Machine-learning estimates, not calculations

surrogate r2SCAN+rVV10 predicts that NbGe₂ (101̄0) [P6₂22] on top of ScNi₂ (110) [Fd3̄m] has a work of separation of 4.15 J/m^2.
surrogate r2SCAN+rVV10 gives Nb₂AlC (0001) [P6₃/mmc] on top of TiB₂ (101̄2) [P6/mmm] a work of separation of 4.52 J/m^2.
surrogate r2SCAN+rVV10 gives P4/mbm Hf3Si2(100) on Pm-3n Mo3Ge(110) a work of separation of 4.5 J/m^2.
surrogate r2SCAN+rVV10 predicts that MnIr (110) [P4/mmm] on top of ZrGe₂ (001) [Cmcm] has a work of separation of 3.45 J/m^2.